Estimates, from a fitted model

For each compound: ML-estimated formation enthalpy [eV/atom]; ML-estimated Debye temperature θ_D [K]; ML-estimated bulk modulus [GPa]
CuF5Rh, -1.80 300 51
Rb3Cr2O13, -1.23 210 19.5
MnFeIn12, -0.02 190 55
CsGaBr4, -1.50 120 10.2
CoH2Br2O, -0.87 200 18.2
PdTl (Fd-3m, no. 227), -0.29 180 95
BaPI5Br2, -0.87 110 13.0
CoW2, 0.04 380 319
Mn4Al, -0.17 450 116
Cs2ZnSiO4, -2.46 280 55
Zn4Se, -0.27 250 54
SrP6, -0.43 290 32.6
Cs2RbTbCl6, -2.48 160 16.9
TiNi5, -0.30 440 197
Li16.42Si3.8Ga0.2, -0.24 500 28.3
ZnN2, 0.12 410 80
SrSn3, -0.49 200 40.4
Li5Bi2, -0.59 230 28.5
Pr2Ni2O5, -2.60 390 146
Be2CO4, -2.44 730 96
Y3Ni4, -0.44 270 90
Ti3NiBi2O10, -2.39 420 118
YH2.8F0.1, -0.74 520 76
V3Cl2, -0.88 300 50
Pr5Sn3, -0.79 210 53
Ag11BiO13Se3, -0.55 190 54
MgRuF6, -2.66 350 21.4
TaI5, -0.47 99 11.2
BiP, -0.02 180 43.8
O8Si3, -2.32 460 31.0
Mg2Ge3 (Pnnm), -0.14 300 56
Al8Zn4Si2SO23, -2.90 610 128